Estimates from a network trained on simulations for known or invented materials

Crystal & Space group & Functional & Result \\
\hline
Cs4Ba2Mg3Br14 & Immm & ML-r2SCAN+rVV10 & effective mass (holes) 2.8 m0 \\
NaZn$_{2}$F$_{9}$ & No. 150 & ML-r2SCAN meta-GGA & effective mass (holes) 6 m0 \\
BaSr2Ca3Ti3O12 & P2/m & ML-r2SCAN+rVV10 & effective mass (holes) 2.6 m0 \\
BaCa(CO3)2 & P321 & ML-r2SCAN meta-GGA & effective mass (holes) 2.9 m0 \\
NaTl$_{2}$VCl$_{6}$ & No. 12 & ML-r2SCAN+U+rVV10 & effective mass (holes) 7 m0 \\
Ca4FeAl3O10 & P21/c & ML-r2SCAN+U & effective mass (holes) 9 m0 \\
Rb$_{3}$Sr$_{3}$LaFe$_{10}$O$_{21}$ & No. 2 & ML-r2SCAN+rVV10 & effective mass (holes) 10 m0 \\
Li$_{4}$PdCrO$_{6}$ & No. 189 & ML-r2SCAN meta-GGA & effective mass (holes) 5 m0 \\
C17H13IN4S2 & P-1 & ML-r2SCAN+rVV10 & effective mass (holes) 8 m0 \\
Ba$_{2}$HfSeS$_{3}$ & No. 71 & ML-r2SCAN+rVV10 & effective mass (holes) 1.0 m0 \\
type III KGdP$_{4}$O$_{12}$ & - & ML-r2SCAN meta-GGA & effective mass (holes) 15 m0 \\
RbPuAl$_{2}$HgTe$_{6}$ & No. 63 & ML-r2SCAN+rVV10 & effective mass (holes) 2.2 m0 \\
RbLiYScTe4 & P-1 & ML-r2SCAN+rVV10 & effective mass (holes) 0.5 m0 \\
LiFeBr4 & I-4 & ML-r2SCAN+U+rVV10 & effective mass (holes) 4 m0 \\
Cs2TcBr6 & Fm-3m & ML-r2SCAN+rVV10 & effective mass (holes) 2.5 m0 \\
ordered Rb$_{0.5}$Cs$_{0.5}$Se & No. 189 & ML-r2SCAN+rVV10 & effective mass (holes) 2.8 m0 \\
ErGaO$_{3}$ & No. 185 & ML-r2SCAN meta-GGA & effective mass (holes) 4 m0 \\
Tl$_{3}$W$_{2}$F$_{9}$ & No. 194 & ML-r2SCAN+U+rVV10 & effective mass (holes) 11 m0 \\
Li$_{2}$LaBiTe & No. 166 & ML-r2SCAN, averaged at 300 K, over all directions & direction-averaged hole mass 0.5 m0 \\
Ba$_{4}$BiO(PO$_{4}$)$_{3}$ & No. 11 & ML-r2SCAN meta-GGA & effective mass (holes) 6 m0 \\
C$_{13}$H$_{18}$BrNO$_{2}$ & No. 2 & ML-r2SCAN+rVV10 & effective mass (holes) 10 m0 \\
CaAl$_{2}$O$_{4}$ & No. 91 & ML-r2SCAN+U & effective mass (holes) 4 m0 \\
KGe2Cl5 & I4/mcm & ML-r2SCAN+rVV10 & effective mass (holes) 2.9 m0 \\
Na3BiCl6 & P42/m & ML-r2SCAN+rVV10 & effective mass (holes) 4 m0 \\